Learned estimates of DFT results for real and hypothetical materials (not calculations):

monolayer WSe2/Ti (10-11) was studied in ML-r2SCAN+rVV10 with HSE06 band edges (remark: this method failed a lab check), where its electron barrier equals 0.8 eV.
Within an ML model of a dielectric-dependent hybrid+SOC, the β-Al0.75In0.5Ga0.75O3/β-(In0.125Ga0.875)2O3 interface on a (010) β-Ga2O3 substrate (remark: this method failed a lab check) is found to have a hole barrier from the first layer into the second of 0.1 eV.
a film of RuGa on β-Ga2O3 (010) was studied in ML-r2SCAN, where its interface energy equals 1.5 J/m².
Within ML-r2SCAN+rVV10, a-SiC0.548N1.677 (mass density 2.738 g cm⁻³) (remark: a learned potential made the glass) is found to have a formation energy of -0.7 eV/atom.